Machine-learning estimates for known or invented materials:

[ML-r²SCAN with hybrid band edges] amorphous Al0.9Sn0.1O1.55/GaAs gate stack (remark: a learned potential made the glass; this method failed a lab check): electron barrier = 1.2 eV
[ML-r²SCAN+rVV10] TaN(10-11) [P-6m2] deposited on hexagonal Ta2GaC(0001) (remark: this method failed a lab check): work of separation = 5.1 J/m²
[ML-r2SCAN meta-GGA] Li7BiSe2 in Immm, (001) surface: adsorption energy of H by r2SCAN = 0.8 eV
[ML-r²SCAN on a learned potential's paths] orthorhombic C4H8N2O2 in Pbca, orthorhombic, carbon interstitial migration, ion charge: 2, path: the easiest: migration barrier = 0.6 eV